A fitted model's guesses for real and hypothetical materials (not simulated directly).

ML-r²SCAN+U predicts that the (001) monoclinic aluminum orthophosphate surface in Pm, #6 (from the bulk band edges) has an E<sub>vac</sub> − E<sub>VBM</sub> of 9.42 eV.

ML-r²SCAN+rVV10 predicts that amorphous Zr56Ga29P15 oxide (remark: a learned potential made the glass) has an E of 110 GPa.

ML-HSE06 gives an Ag dopant on an O site in tetragonal InPaV<sub>2</sub>O<sub>8</sub> in I-4, #82 (remark: further charges may be stable) a (+/0) thermodynamic transition level above the valence band edge of 0.91 eV.

ML-HSE06 + spin-orbit coupling gives In<sub>x</sub>Al<sub>1−x</sub>P (x = 0.625)/ZnSe, pseudomorphic on GaP(001) (remark: this method failed a lab check) a VBO (In<sub>0.625</sub>Al<sub>0.375</sub>P − ZnSe) of 0.32 eV.

ML-r²SCAN with HSE06 band edges gives MoPt2Si3 on diamond(110) (remark: this method failed a lab check) an n-type Schottky barrier height of 4.43 eV.

ML-r²SCAN+rVV10 predicts that bilayer InTeI (remark: this method failed a lab check) has a separation work of 0.197 J/m2.

ML-r²SCAN with HSE06's shift predicts that glassy Te-Si-Se (33 at.% Si and 21 at.% Se, balance Te) (remark: a learned potential made the glass; this method failed a lab check) has a predicted optical gap E<sub>opt</sub> from Tauc extrapolation of 1.42 eV.

ML-r2SCAN predicts that monoclinic lead pyroarsenate in C2, #5 has a r2SCAN high-frequency relative permittivity of 4.07.

ML-r2SCAN gives Sc2GaS4 in Fd-3m a shear modulus G of 32.3 GPa.

ML-r²SCAN+rVV10 with HSE06 band edges predicts that an As dopant on a S site in rhombohedral RbCrS<sub>2</sub> in R-3m, #166 (at the defect's most favorable μ limit) (remark: further charges may be stable) has a formation energy ΔE<sub>f</sub> with the Fermi level at the center of the bandgap of 1.23 eV.

ML-r2SCAN predicts that hexagonal CaMg<sub>2</sub>In<sub>4</sub>W<sub>2</sub>O<sub>18</sub> in P-6m2, #187 has a r2SCAN high-frequency relative permittivity of 4.35.

ML-r2SCAN predicts that the (10-11) surface of HoPt4B in P6/mmm has a vacuum work function of 4.58 eV.

ML-r²SCAN+rVV10 gives cubic K<sub>2</sub>LiAlCl<sub>6</sub> in Fm-3m, #225 a predicted E<sub>g</sub> of 5.00 eV.

ML-r2SCAN gives hexagonal NaAl<sub>6</sub>CuS<sub>6</sub> in P6<sub>3</sub>/m, #176 a predicted E<sub>g</sub> of 2.12 eV.

ML-r²SCAN+rVV10 predicts that orthorhombic KSn<sub>6</sub>Te<sub>8</sub> in Immm, #71 has a bulk modulus K of 36.9 GPa.

ML-r²SCAN+rVV10 gives amorphous Zr45Te21Mg20Ba14 oxide (remark: a learned potential made the glass) an E of 80 GPa.

ML-r2SCAN predicts that orthorhombic Ti<sub>2</sub>CoGe<sub>6</sub>Ir in Pbcm, #57 has a formation energy per atom of -0.34 eV per atom.

ML-r²SCAN+rVV10 with HSE06 band edges predicts that Cd(0001) on BN(110) (zinc blende structure) has an n-type Schottky barrier height of 1.84 eV.

ML-r²SCAN+rVV10 with HSE06 band edges predicts that Ca<sub>2</sub>AsI(0001) [R-3m] covered by Au(111) [Fm-3m] (remark: this method failed a lab check) has an n-type Schottky barrier height of 1.40 eV.

ML-r²SCAN+rVV10 with HSE06 band edges predicts that interstitial O in SrGa2O4 in C2/m (in the growth that favours it most) (remark: further charges may be stable) has a formation energy ΔE<sub>f</sub> with the Fermi level at the center of the bandgap of 2.30 eV.

an ML model of a dielectric-dependent hybrid + spin-orbit coupling gives β-(Al<sub>x</sub>Ga<sub>1−x</sub>)<sub>2</sub>O<sub>3</sub> (x = 0.125)/β-Ga<sub>2</sub>O<sub>3</sub>, pseudomorphic on β-Al<sub>0.75</sub>Ga<sub>1.25</sub>O<sub>3</sub>(001) (remark: this method failed a lab check) a CBO (β-Ga<sub>2</sub>O<sub>3</sub> − β-Al<sub>0.25</sub>Ga<sub>1.75</sub>O<sub>3</sub>) of -0.20 eV.

ML-r²SCAN, quasi-harmonic to first order gives BaCoO2 in C2 an average linear CTE at 300 K (r2SCAN) of 11.6 ×10⁻⁶ K⁻¹.

ML-r2SCAN gives K2LaNb4VO15 in Cc (remark: without LO-TO splitting) a highest phonon wavenumber at q = 0 (without LO–TO splitting) of 984 cm-1.

ML-r2SCAN predicts that a film of YSe on CdS(000-1) has an interfacial energy γ of -1.51 J/m2.